Estimates for ideal, clean interfaces

## Co2FeAl(111)/Ti2Se(100)
ML-r2SCAN+rVV10 results
work of separation: 4.09 J/m²

## PbF2(111)/Ac2O3(0001)
ML-r2SCAN+rVV10 results
work of separation: 1.32 J/m²

## Al(100)/TiSb2(101)
ML-r2SCAN+rVV10 results
work of separation: 1.54 J/m²

## In(101) on Al-ended Ti2AlC(0001) (211 MAX structure)
ML-r2SCAN+rVV10 results
remark: this method has passed no lab check, and failed one on pairs that react
work of separation: 1.41 J/m²

## Cu2SnTe3(010)/YbIn(110)
ML-r2SCAN+rVV10 results
work of separation: 1.29 J/m²

## F-43m CuCl(111)A on Fm-3m CaF2(111)
ML-r2SCAN+rVV10 results
work of separation: 0.31 J/m²

## Au(100)/LiGa(111)
ML-r2SCAN+rVV10 results
work of separation: 2.03 J/m²

## Pm-3m FeRh(110) on P42/mnm CrO2(110)
ML-r2SCAN+rVV10 results
work of separation: 2.44 J/m²